{"compound": "monoclinic Pt2GeSi", "space_group": "No. 11", "method": "ML-r2SCAN", "bulk modulus under hydrostatic loading [GPa]": 171}
{"compound": "Lu3Cu3Se8", "space_group": "Immm", "method": "ML-r2SCAN", "bulk modulus under hydrostatic loading [GPa]": 59}
{"compound": "rhombohedral EuLu9N", "space_group": "No. 166", "method": "ML-r2SCAN", "bulk modulus under hydrostatic loading [GPa]": 51}
{"compound": "rhombohedral Bi3GaO6", "space_group": "No. 148", "method": "ML-r2SCAN", "bulk modulus under hydrostatic loading [GPa]": 79}
{"compound": "monoclinic Cr2P4O13 (chromium(III) tetraphosphate)", "space_group": "No. 14", "method": "ML-r2SCAN+U", "bulk modulus under hydrostatic loading [GPa]": 73}
{"compound": "cubic Zr2Ti19Mo3C18", "space_group": "No. 225", "method": "ML-r2SCAN", "bulk modulus under hydrostatic loading [GPa]": 230}
{"compound": "hexagonal AcH10C11O3F3", "space_group": "No. 194", "method": "ML-r2SCAN", "bulk modulus under hydrostatic loading [GPa]": 30}
{"compound": "monoclinic La2YSn12W18", "space_group": "No. 12", "method": "ML-r2SCAN", "bulk modulus under hydrostatic loading [GPa]": 151}
{"compound": "tetragonal V4Mo3Pd", "space_group": "No. 123", "method": "ML-r2SCAN", "bulk modulus under hydrostatic loading [GPa]": 225}
{"compound": "tetragonal La7YTi24P8", "space_group": "No. 107", "method": "ML-r2SCAN", "bulk modulus under hydrostatic loading [GPa]": 91}
{"compound": "monoclinic PdPtSn", "space_group": "No. 11", "method": "ML-r2SCAN", "bulk modulus under hydrostatic loading [GPa]": 157}
{"compound": "monoclinic Ni3P11", "space_group": "No. 8", "method": "ML-r2SCAN", "bulk modulus under hydrostatic loading [GPa]": 109}